Learned estimates of DFT results for materials that may not exist.

With ML-r2SCAN, we obtain for orthorhombic Nb5Ir7 (Pmm2) an estimated VBM–CBM gap of 0.00 eV.